{"formula": "CaGaAlSi", "sg": "P3m1", "xc": "ML-DFT-r2SCAN", "modulus of rigidity [GPa]": 36.8}
{"formula": "ZrTi2Al4Cd3", "sg": "Cmcm", "xc": "ML-DFT-r2SCAN", "modulus of rigidity [GPa]": 55}
{"formula": "ZnAlAsTe", "sg": "C2", "xc": "ML-r2SCAN+rVV10", "modulus of rigidity [GPa]": 33.0}
{"formula": "BaY6Si3B6O24F2", "sg": "P3m1", "xc": "ML-DFT-r2SCAN", "modulus of rigidity [GPa]": 77}
{"formula": "MnPd6Al", "sg": "P4/mmm", "xc": "ML-DFT-r2SCAN", "modulus of rigidity [GPa]": 50}
{"formula": "NaPd2H2", "sg": "I4/mmm", "xc": "ML-DFT-r2SCAN", "modulus of rigidity [GPa]": 30.3}
{"formula": "SrLa5Mg4", "sg": "P3m1", "xc": "ML-DFT-r2SCAN", "modulus of rigidity [GPa]": 16.0}
{"formula": "Ba3Cr2SO9", "sg": "P63/mmc", "xc": "ML-r2SCAN+U", "modulus of rigidity [GPa]": 65}
{"formula": "Sr5Ca5P9Se9", "sg": "Fdd2", "xc": "ML-r2SCAN+rVV10", "modulus of rigidity [GPa]": 25.2}
{"formula": "Ca6YNi(BO3)6", "sg": "P-1", "xc": "ML-r2SCAN+U", "modulus of rigidity [GPa]": 47.1}
{"formula": "Ge2Te2Se", "sg": "Fdd2", "xc": "ML-DFT-r2SCAN", "modulus of rigidity [GPa]": 6.4}
{"formula": "Sr10Mg3Al3Ge2Pd2", "sg": "Fm-3m", "xc": "ML-DFT-r2SCAN", "modulus of rigidity [GPa]": 21.3}